Estimates for ideal, clean interfaces

formula & method & remark & work of separation [J m-2] \\
\hline
fcc Ag(110) on a trigonal ZrTe2(0001) substrate & ML-r2SCAN+rVV10 & - & 0.9 \\
Pt(111) on LiTaO3(11−20) (lithium niobate structure) & ML-r2SCAN+rVV10 & this method failed a lab check: a work of adhesion's change between two substrates & 1.3 \\
rhombohedral PdCoO2(0001) on a tetragonal TiAl3(112) substrate & ML-r2SCAN+rVV10 & - & 5.9 \\
tetragonal La2Pd2O5(100) on a hexagonal ZnO(0001)A substrate & ML-r2SCAN+rVV10 & - & 1.6 \\
rhombohedral Ni3Se2(01-12) on an orthorhombic ScGe2(021) substrate & ML-r2SCAN+rVV10 & - & 1.9 \\
tetragonal KInTe2(211) on a post-perovskite CaPtO3(011) substrate & ML-r2SCAN+rVV10 & - & 1.1 \\
Cu3Au(111) on VN(110) (rock salt structure) & ML-r2SCAN+rVV10 & this method has passed no lab check, and failed one on pairs that react & 2.7 \\
cubic SrO(100) on a cubic PbS(100) substrate & ML-r2SCAN+rVV10 & - & 0.6 \\
Cmme Pb2OClF(010) on Pm-3m SrTiO3(100) & ML-r2SCAN+rVV10 & - & 0.4 \\
Ru(0001) on HfSiO4(101) (zircon structure) & ML-r2SCAN+rVV10 & this method failed a lab check: a work of adhesion's change between two substrates & 1.4 \\
cubic ThN(100) on a hexagonal ZrNi3(0001) substrate & ML-r2SCAN+rVV10 & - & 2.6 \\
hexagonal Y5Ge3(10-10) on a tetragonal ThOTe(001) substrate & ML-r2SCAN+rVV10 & this method failed a lab check: work of separation & 1.2 \\
hexagonal Dy(10-11) on a hexagonal MgB2(10-10) substrate & ML-r2SCAN+rVV10 & - & 4.3 \\
P63/mmc MgMoN2(0001) on P63/m Si3N4(10-10) & ML-r2SCAN+rVV10 & - & 3.4 \\
fcc Cu(100) on a cubic Ni3Ge(100) substrate & ML-r2SCAN+rVV10 & - & 5.1 \\
SiO2(101) (I-42d) on an orthorhombic Ca3VN3(010) substrate & ML-r2SCAN+rVV10 & - & 2.2 \\
WC-type MoP(10-10) on an orthorhombic NiGe(011) substrate & ML-r2SCAN+rVV10 & - & 1.9 \\
tetragonal TaAs(001) on a hexagonal Pt2Ge(10-10) substrate & ML-r2SCAN+rVV10 & - & 4.5 \\
P-6m2 WC(10-10) on I4/mmm In(101) & ML-r2SCAN+rVV10 & - & 1.9 \\
hexagonal NbAu2(10-11) on an orthorhombic Co2Si(101) substrate & ML-r2SCAN+rVV10 & - & 3.7 \\
hexagonal NiSb(10-11) on a cubic Ba2MgWO6(100) substrate & ML-r2SCAN+rVV10 & this method failed a lab check: work of separation & 1.3 \\
La(001) on Al2O3(11−20) (corundum structure) & ML-r2SCAN+rVV10 & this method failed a lab check: a work of adhesion's change between two substrates & 1.4 \\
Li(110) on TiSi2(111) (C54 structure) & ML-r2SCAN+rVV10 & this method has passed no lab check, and failed one on pairs that react & 1.8 \\
rock-salt InTe(100) on an orthorhombic BiF3(010) substrate & ML-r2SCAN+rVV10 & this method failed a lab check: work of separation & 0.4 \\
cubic Sc3InN(100) on a fcc Pt(110) substrate & ML-r2SCAN+rVV10 & - & 4.8 \\
Immm Li2PdO2(011) on P42/mnm SnO2(101) & ML-r2SCAN+rVV10 & - & 1.5 \\
P63/mmc Os(0001) on R-3m Pt2Te3(0001) & ML-r2SCAN+rVV10 & - & 1.8 \\
bcc Ta(110) on a rhombohedral B(11-20) substrate & ML-r2SCAN+rVV10 & this method failed a lab check: work of separation & 4 \\
Ni(001) on HfO2(001) (tetragonal zirconia structure) & ML-r2SCAN+rVV10 & this method failed a lab check: a work of adhesion's change between two substrates & 1.6 \\
cubic TiIr3(110) on a tetragonal Ir3Si(110) substrate & ML-r2SCAN+rVV10 & - & 5.3 \\
Immm Nb3B4(001) on I-42d AgInSe2(101) & ML-r2SCAN+rVV10 & this method failed a lab check: work of separation & 2.4 \\
hexagonal AlB2(10-11) on a tetragonal MnO2(110) substrate & ML-r2SCAN+rVV10 & this method failed a lab check: work of separation & 2.3 \\